Estimates from a network trained on simulations for known or invented materials

KLi6UO6 (R-3m); ML-r2SCAN+U and HSE06; IR intensity summed over all modes: 8133 km/mol
RbEuCl₃ (Pm3̄m); ML-r2SCAN+rVV10 and HSE06; IR intensity summed over all modes: 670 km/mol
Ba₃Co₂RuI₉ (Cm); ML-r2SCAN+U and HSE06; IR intensity summed over all modes: 1251 km/mol
La₂ZnZrO₆ (P2₁/c); ML-DFT-r2SCAN; IR intensity summed over all modes: 10282 km/mol
CsIrF4 (Immm); ML-DFT-r2SCAN; IR intensity summed over all modes: 1217 km/mol
Sr₂NbO₃N (Cmc2₁); ML-DFT-r2SCAN; IR intensity summed over all modes: 9514 km/mol
SrZrTeO6 (P312); ML-DFT-r2SCAN; IR intensity summed over all modes: 6662 km/mol
FrSnWSe₅S (P1̄); ML-r2SCAN+rVV10 and r2SCAN; IR intensity summed over all modes: 942 km/mol
lanthanum(III) tungstate (P4̄2₁m); ML-DFT-r2SCAN; IR intensity summed over all modes: 14131 km/mol
MgPdF₆ (R3̄); ML-DFT-r2SCAN; IR intensity summed over all modes: 2155 km/mol
GdTeF (P4/nmm); ML-r2SCAN and HSE06; IR intensity summed over all modes: 1039 km/mol
Zn₂Ta₂O₇ (Fd3̄m); ML-DFT-r2SCAN; IR intensity summed over all modes: 16228 km/mol
BaAg2ZnF8 (P-1); ML-r2SCAN and HSE06; IR intensity summed over all modes: 2598 km/mol
Na₂FeF₅ (I4/m); ML-r2SCAN+U and HSE06; IR intensity summed over all modes: 1822 km/mol
CaSrAs2 (P-62m); ML-r2SCAN+rVV10 and r2SCAN; IR intensity summed over all modes: 753 km/mol
BaTe₂O₇ (P2₁); ML-DFT-r2SCAN; IR intensity summed over all modes: 6269 km/mol